{"compound": "Ga(010) coating on NiSi(111)", "method": "ML-r2SCAN+rVV10", "remark": "this method failed a lab check", "work of separation W_sep [J/m2]": 2.3}
{"compound": "Co(0001) on Ti-ended PbTiO3(100) (tetragonal perovskite structure)", "method": "ML-r2SCAN+rVV10", "remark": "this method failed a lab check", "work of separation W_sep [J/m2]": 1.6}
{"compound": "Bi(0001) coating on LiTaO₃(101̄0)", "method": "ML-r2SCAN+rVV10", "remark": "this method failed a lab check", "work of separation W_sep [J/m2]": 0.3}
{"compound": "Cr(110) coating on MgTiO₃(0001)", "method": "ML-r2SCAN+rVV10", "remark": "this method failed a lab check", "work of separation W_sep [J/m2]": 1.3}